A fitted model's guesses for materials that may not exist (not simulated directly).

ML-r2SCAN predicts that In2AlP3 (indium aluminum phosphide) (space group P3m1, No. 156) has a mean electron effective mass of 0.180 m_e.
ML-r²SCAN+rVV10 gives Ca7As2PH6CCl9 (space group Pm) a mean electron effective mass of 1.12 m_e.